Machine-learning estimates, not calculations

P6222 CrSi2(10-10) on Pnma LaGaO3(001) by ML-estimated r²SCAN+rVV10 -> ideal work of separation (W_sep) 1.82 J m⁻²
Fe (100) [Im-3m]/Ti₂AlC (0001) [P6₃/mmc] interface by ML-estimated r²SCAN+rVV10 -> ideal work of separation (W_sep) 4.4 J m⁻²
La₂O₂S (01-11) [P-3m1]/Sr₂ZnN₂ (001) [I4/mmm] interface by ML-estimated r²SCAN+rVV10 -> ideal work of separation (W_sep) 0.86 J m⁻²
Mo₂B (101) [I4/mcm]/MoS₂ (0001) [R3m] interface by ML-estimated r²SCAN+rVV10 (remark: this method failed a lab check: work of separation) -> ideal work of separation (W_sep) 1.55 J m⁻²